* amorphous Ge26Ga8Si66: ML-r2SCAN+rVV10 (remark: a learned potential made the glass) mass density ρm 4.2 g cm⁻³
* Bi2Cu2O2TeSe (space group P4mm, no. 99), (101) facet: ML-r2SCAN E_ads of CO (r2SCAN) -0.7 eV
* Mg5Rh4Ge (space group C2/m), (510) surface: ML-r2SCAN workfunction 4.2 eV
* AlxGa1−xSb (x = 0.3125)/In0.25Al0.75As0.625Sb0.375 interface, strained to InP (001): ML-HSE06 + spin-orbit coupling (remark: this method failed a lab check) valence band discontinuity ΔEv (positive if higher in Al0.3125Ga0.6875Sb) 0.7 eV
* Sr2ZnInGa11Au6 (space group Pmmn, no. 59): ML-r2SCAN estimated bandgap energy 0.0 eV
* non-crystalline silicon titanium oxynitride (Si0.8Ti0.2O1.063N0.624): ML-r2SCAN (remark: a learned potential made the glass) estimated band gap Eg including band-tail states 1.9 eV
* non-crystalline Te0.71W0.29Ox: ML-r2SCAN+rVV10 (remark: a learned potential made the glass) E-modulus 47 GPa
* amorphous Ge31Ga19Te50: ML-r2SCAN with HSE06's shift (remark: a learned potential made the glass; this method failed a lab check) estimated Eg (Tauc) 0.6 eV
* CdTa2O6 (space group R3, no. 146): ML-r2SCAN+U shear modulus G 69 GPa
* Sb(0001) bonded to corundum-type Al2O3(11−20): ML-r2SCAN+rVV10 with HSE06 band edges n-type barrier height 3.3 eV
* ordered Hf0.75Ti0.25O2 (space group P-1, no. 2), point defect Mg_O, optimal growth conditions for forming the defect: ML-r2SCAN with HSE06 band edges (remark: further charges may be stable) ΔHf (EF = E_VBM + Eg/2) 1.3 eV
* Au(111) bonded to NbB(010): ML-r2SCAN+rVV10 (remark: this method failed a lab check) work of separation 3.6 J/m2